Rough figures, taken from calculations and perturbed at random

approximate HSE06 run on sapphire (alumina), germanium dopant on an aluminum site paired with the oxygen vacancy (remark: Ge_Al–v_O(-3) can rearrange into a lower defect; Ge_Al–v_O can rearrange into a lower defect; some electrons of Ge_Al(-3) may be the host's own) finished: binding energy (positive if they attract) (Ge_Al(-3) + v_O(0) → Ge_Al–v_O(-3)) = 3.02 eV
approximate HSE06 run on wurtzite GaN in P63mc, Fe on Ga's site next to a vacancy of Ga finished: binding energy (positive if they attract) (Fe_Ga(0) + v_Ga(+1) → Fe_Ga–v_Ga(+1)) = 0.41 eV
approximate HSE06 run on monoclinic ZrO2 in P21/c, Ga on Zr's site next to Nb on Zr's site finished: binding energy (positive if they attract) (Ga_Zr(-1) + Nb_Zr(0) → Ga_Zr–Nb_Zr(-1)) = -0.07 eV
approximate HSE06 run on monoclinic HfO2 in P21/c, Mg on Hf's site next to interstitial Li finished: binding energy (positive if they attract) (Mg_Hf(-2) + Li_i(+1) → Mg_Hf–Li_i(-1)) = 1.47 eV
approximate HSE06 run on zinc blende gallium arsenide in F-43m, cubic, beryllium dopant on a gallium site paired with the gallium vacancy (remark: Be_Ga–v_Ga can rearrange into a lower defect; v_Ga can rearrange into a lower defect) finished: binding energy (positive if they attract) (Be_Ga(-1) + v_Ga(0) → Be_Ga–v_Ga(-1)) = 0.06 eV
approximate HSE06 run on CuAu-I ordered In0.5Ga0.5As, carbon dopant on an arsenic site paired with a carbon dopant on an arsenic site, alloy with ordered site occupancy (remark: the host may rearrange around C_As–C_As(0)) finished: binding energy (positive if they attract) (between neutral defects) = 0.51 eV
approximate HSE06 run on bixbyite indium oxide in Ia-3, cubic, titanium dopant on an indium site paired with the oxygen vacancy finished: binding energy (positive if they attract) (Ti_In(+1) + v_O(+1) + e⁻ → Ti_In–v_O(+1)) = -0.19 eV
approximate HSE06 run on wurtzite aluminum nitride, silicon dopant on an aluminum site paired with the nitrogen vacancy finished: binding energy (positive if they attract) (between neutral defects) = 2.34 eV